Estimated by a model fitted to DFT

## Mo(110) on HfO2(001) (baddeleyite type)
estimated r²SCAN+rVV10 results
remark: this method failed a lab check: a work of adhesion's change between two substrates
work of separation: 2.14 J/m²

## Fm-3m Cu(111) on C2/m Zn2V2O7(111)
estimated r²SCAN+rVV10 results
remark: this method failed a lab check: work of separation
work of separation: 1.08 J/m²